Estimated by a model fitted to DFT

lanthanum dihydride (111)/Nb$_{3}$Se$_{4}$ (11$\bar{2}$0)
functional: ML-estimated r²SCAN+rVV10
ideal work of separation (W$_{sep}$): 1.18 J/m^2

cadmium (0001)/cadmium chloride (0001)
functional: ML-estimated r²SCAN+rVV10
remark: this method failed a lab check: work of separation
ideal work of separation (W$_{sep}$): 0.28 J/m^2

YNi$_{2}$ (100)/nickel diantimonide (010)
functional: ML-estimated r²SCAN+rVV10
ideal work of separation (W$_{sep}$): 2.81 J/m^2

Fm-3m LaS(100) on P63/mmc Tc(0001)
functional: ML-estimated r²SCAN+rVV10
ideal work of separation (W$_{sep}$): 2.1 J/m^2

Ta$_{2}$Ni (211)/Zr$_{5}$Al$_{3}$C (10$\bar{1}$1)
functional: ML-estimated r²SCAN+rVV10
ideal work of separation (W$_{sep}$): 4.24 J/m^2

Al$_{3}$Sc (111)/tantalum nitride (11$\bar{2}$0) (ε-TaN type) interface
functional: ML-estimated r²SCAN+rVV10
remark: this method has passed no lab check, and failed one on pairs that react
separation work: 2.18 J/m^2

Pd$_{3}$S (111)/dysprosium dihydride (111)
functional: ML-estimated r²SCAN+rVV10
ideal work of separation (W$_{sep}$): 2.6 J/m^2

molybdenum (110)/ZrRu (100)
functional: ML-estimated r²SCAN+rVV10
ideal work of separation (W$_{sep}$): 4.98 J/m^2

lanthanum tristannide (110)/hafnium pentatelluride (010)
functional: ML-estimated r²SCAN+rVV10
ideal work of separation (W$_{sep}$): 0.7 J/m^2

potassium hexachloroplatinate (111)/yttrium oxyfluoride (01$\bar{1}$2)
functional: ML-estimated r²SCAN+rVV10
ideal work of separation (W$_{sep}$): 0.46 J/m^2

strontium titanate (100)/copper scandium oxide (11$\bar{2}$0)
functional: ML-estimated r²SCAN+rVV10
ideal work of separation (W$_{sep}$): 1.6 J/m^2

AuSn (0001)/hexagonal lanthanum (0001)
functional: ML-estimated r²SCAN+rVV10
ideal work of separation (W$_{sep}$): 3.26 J/m^2

trichromium silicide (110)/SrPd$_{2}$ (110)
functional: ML-estimated r²SCAN+rVV10
ideal work of separation (W$_{sep}$): 3.38 J/m^2

Fm-3m YN(100) on Fd-3m Si(100)
functional: ML-estimated r²SCAN+rVV10
ideal work of separation (W$_{sep}$): 1.35 J/m^2

tantalum disilicide (10$\bar{1}$1)/niobium digermanide (10$\bar{1}$1)
functional: ML-estimated r²SCAN+rVV10
ideal work of separation (W$_{sep}$): 3.7 J/m^2

copper (001)/ζ-Fe2N-type dimolybdenum carbide (110) interface
functional: ML-estimated r²SCAN+rVV10
remark: this method has passed no lab check, and failed one on pairs that react
separation work: 3.4 J/m^2

CsHgF$_{3}$ (110)/antimony selenide (100)
functional: ML-estimated r²SCAN+rVV10
ideal work of separation (W$_{sep}$): 0.42 J/m^2

LaAsTe (101)/strontium nitride iodide (11$\bar{2}$0)
functional: ML-estimated r²SCAN+rVV10
ideal work of separation (W$_{sep}$): 1.08 J/m^2

Pnma CaZrO3(100) on P21/c Ca3WO6(010)
functional: ML-estimated r²SCAN+rVV10
ideal work of separation (W$_{sep}$): 2.97 J/m^2

copper niobium selenide (100)/lithium fluoride (100)
functional: ML-estimated r²SCAN+rVV10
ideal work of separation (W$_{sep}$): 0.44 J/m^2

silver (110)/magnesium aluminate (100)
functional: ML-estimated r²SCAN+rVV10
remark: this method failed a lab check: work of separation
ideal work of separation (W$_{sep}$): 1.13 J/m^2

copper (100)/gallium (001)
functional: ML-estimated r²SCAN+rVV10
ideal work of separation (W$_{sep}$): 2.29 J/m^2

Fm-3m GeTe(111) on F-43m InAs(111)A
functional: ML-estimated r²SCAN+rVV10
ideal work of separation (W$_{sep}$): 0.86 J/m^2

C2/c Bi2Ti4O11(20-1) on P-3m1 Ho2O2Se(0001)
functional: ML-estimated r²SCAN+rVV10
ideal work of separation (W$_{sep}$): 0.89 J/m^2

Rb$_{2}$HgO$_{2}$ (101)/monoclinic zirconia (110)
functional: ML-estimated r²SCAN+rVV10
ideal work of separation (W$_{sep}$): 1.14 J/m^2

P42/mnm MoO2(100) on Cmcm CaTi2O4(010)
functional: ML-estimated r²SCAN+rVV10
ideal work of separation (W$_{sep}$): 2.23 J/m^2

CaSnF$_{6}$ (01$\bar{1}$2)/molybdenum diselenide (0001)
functional: ML-estimated r²SCAN+rVV10
ideal work of separation (W$_{sep}$): 0.2 J/m^2

Pnnm CaCl2(010) on P4/nmm LaCuOSe(101)
functional: ML-estimated r²SCAN+rVV10
ideal work of separation (W$_{sep}$): 0.85 J/m^2

strontium hafnate (010)/zinc gallate (100)
functional: ML-estimated r²SCAN+rVV10
ideal work of separation (W$_{sep}$): 2.1 J/m^2

sodium (100)/tantalum arsenide (101)
functional: ML-estimated r²SCAN+rVV10
ideal work of separation (W$_{sep}$): 1.48 J/m^2

diyttrium carbide (0001)/lead (100)
functional: ML-estimated r²SCAN+rVV10
ideal work of separation (W$_{sep}$): 1.97 J/m^2

TiRu (110)/hafnium carbide (100)
functional: ML-estimated r²SCAN+rVV10
ideal work of separation (W$_{sep}$): 3.32 J/m^2